# ML estimates for materials that may not exist

We ran ML-r2SCAN+U on ErInO3 (Ibca) and found that its upper limit of the phonon spectrum is 637 1/cm.